Neural-network predictions

[ML-r2SCAN meta-GGA] DyHfHg₂ intermetallic (#225): formation energy per atom = -0.3 eV atom⁻¹